# Machine-learning estimates (not calculations)

| Crystal | Symmetry | Functional | Estimated bandgap energy [eV] |
|---|---|---|---|
| PaNaO2S | Cmcm | ML-HSE06 | 3.39 |
| BaGd2Ti3O10 | P21/m | ML-HSE06 | 4.10 |
| ReHfBa2N5 | P21/c | ML-GW (G₀W₀@r2SCAN) | 2.72 |
| Nb2Ru2SbBi | Pm | ML-HSE06 | 1.01 |
| La8Pt4In | R-3m | ML-HSE06 | 0.00 |
| BeCa2RaSi2O8 | P-3 | ML-HSE06 | 6.79 |
| TaSr3LiO6 | Fddd | ML-HSE06 | 5.32 |
| RaScGaO2 | R-3m | ML-HSE06 with spin-orbit coupling | 0.00 |
| MgY6Se8 | Fm-3m | ML-HSE06 | 0.00 |
| Mo2Ag5F13 | C2/m | ML-HSE06 | 1.85 |
| Ba3BO4F | I4/mcm | ML-HSE06 | 5.24 |
| TaLi2RbGe4O12 | C2 | ML-HSE06 | 5.50 |